Estimates only: a machine-learned model predicted what each named method would give, and no value below is a calculation or measurement. Some random noise has been added.

According to ML-r2SCAN+rVV10, the relaxed separation work (lower of the values for leaving the impurity on the film or on the substrate) for the Ta(110)/wurtzite-type AlN(11-20) boundary decorated with O impurities at 1.3e15 cm⁻² (remark: this method failed its lab check) equals about 1.7 J/m2.
For TaB (relaxed from COD 2310099) on SiGe(110) with interstitial B at the interface (remark: an idealized interface), ML-r2SCAN gives the segregation energy (minimum dopant energy over interface sites minus its energy within the semiconductor) as -3.3 eV.
Within ML-r2SCAN+rVV10, the relaxed separation work (lower of the values for leaving the impurity on the film or on the substrate) for the Co(0001)/monoclinic tungsten trioxide-type WO3(001) stack with 4.6 atoms/nm² of O between the layers (remark: this method failed a lab check: a work of adhesion's change between two substrates) comes to 0.7 J/m².
The ML-HSE06 result for the neutral-pair binding energy (positive when the pair is more stable than its separate neutral parts) of a defect pair in Ge (Fd-3m) with Re at a site normally held by Ge next to substitutional Bi on the Ge site is about 1.0 eV.
The table lists the ML-HSE06 defect binding energy (pair and separate parts all uncharged, positive means bound) for the 1NN complex of interstitial Ag with the Re-on-Sc substitution in Sc2O3 (Ia-3) as 0.4 eV.
